Estimates from a network trained on simulations for materials that may not exist (not calculations).

crystal & method & remark & density [g/cm³] \\
\hline
melt-quenched amorphous 77WO3–14.9Al2O3–8BaO (mol%) & ML-r²SCAN+rVV10 & a learned potential made the glass & 5.07 \\
amorphous Nb72Si28 oxide & ML-r²SCAN+rVV10 & a learned potential made the glass & 3.59 \\
melt-quenched amorphous Sb63Te14Se23 & ML-r²SCAN+rVV10 & a learned potential made the glass & 5.85 \\
amorphous Ge28Ag11Te38Se23 & ML-r²SCAN+rVV10 & a learned potential made the glass & 5.58 \\
a-W43Y14Zr27Al16 & ML-r²SCAN & a learned potential made the glass & 9.92 \\
amorphous In47Ge36Zn17 oxide & ML-r²SCAN+rVV10 & a learned potential made the glass & 5.82 \\
melt-quenched amorphous 60.3TeO2–19ZrO2–14.8TiO2–5.8Ta2O5 (mol%) & ML-r²SCAN+rVV10 & a learned potential made the glass & 5.51 \\
amorphous P38K38B24 oxide & ML-r²SCAN+rVV10 & a learned potential made the glass & 2.47 \\
amorphous Bi53Fe18W16Zn13 oxide & ML-r²SCAN+rVV10 & a learned potential made the glass & 7.60 \\
melt-quenched amorphous Si0.88Al0.06W0.06O0.214N1.211 & ML-r²SCAN+rVV10 & a learned potential made the glass & 3.45 \\
melt-quenched amorphous 70ZnO–30TeO2 (mol%) & ML-r²SCAN+rVV10 & a learned potential made the glass & 5.59 \\
a-Co52Nb26Si6Hf16 & ML-r²SCAN & a learned potential made the glass & 9.93 \\
melt-quenched amorphous Ge29S5Se66 & ML-r²SCAN+rVV10 & a learned potential made the glass & 4.00 \\
amorphous Si43Te57 & ML-r²SCAN+rVV10 & a learned potential made the glass & 4.18 \\
melt-quenched amorphous 86.5TiO2–8.1Ta2O5–5.4HfO2 (mol%) & ML-r²SCAN+rVV10 & a learned potential made the glass & 4.99 \\
amorphous Hf46Si36Nb18 oxide & ML-r²SCAN+rVV10 & a learned potential made the glass & 5.67 \\
amorphous Ti50Ga44Ta6 oxide & ML-r²SCAN+rVV10 & a learned potential made the glass & 4.74 \\
amorphous Sn54Hf33Zn13 oxide & ML-r²SCAN+rVV10 & a learned potential made the glass & 7.48 \\
melt-quenched amorphous As14Ti18S48Se20 & ML-r²SCAN+rVV10 & a learned potential made the glass & 3.37 \\
melt-quenched amorphous Ge3Te75Se22 & ML-r²SCAN+rVV10 & a learned potential made the glass & 5.45 \\
a-Co77Ta19Fe4 & ML-r²SCAN & a learned potential made the glass & 11.18 \\
melt-quenched amorphous Ge29Se55In16 & ML-r²SCAN+rVV10 & a learned potential made the glass & 5.00 \\
melt-quenched amorphous As22Ge15Se63 & ML-r²SCAN+rVV10 & a learned potential made the glass & 4.25 \\
amorphous Sb72In15Ga13 oxide & ML-r²SCAN+rVV10 & a learned potential made the glass & 5.99 \\
melt-quenched amorphous 78SnO2–22B2O3 (mol%) & ML-r²SCAN+rVV10 & a learned potential made the glass & 5.31 \\
melt-quenched amorphous 59SiO2–23CaO–18ZrO2 (mol%) & ML-r²SCAN+rVV10 & a learned potential made the glass & 3.05 \\
melt-quenched amorphous 34.6Y2O3–30.8Al2O3–21.5La2O3–13.1HfO2 (mol%) & ML-r²SCAN+rVV10 & a learned potential made the glass & 5.25 \\
melt-quenched amorphous Si0.71Ta0.25Zr0.04O0.933N0.795 & ML-r²SCAN+rVV10 & a learned potential made the glass & 4.63 \\
melt-quenched amorphous 58.6TeO2–14.9Ta2O5–26.4BaO (mol%) & ML-r²SCAN+rVV10 & a learned potential made the glass & 6.01 \\
amorphous Mo79Nb21 oxide & ML-r²SCAN+rVV10 & a learned potential made the glass & 4.43 \\
melt-quenched amorphous 56Bi2O3–44La2O3 (mol%) & ML-r²SCAN+rVV10 & a learned potential made the glass & 7.26 \\
melt-quenched amorphous 62.1SiO2–18.6B2O3–19.3Y2O3 (mol%) & ML-r²SCAN+rVV10 & a learned potential made the glass & 3.18 \\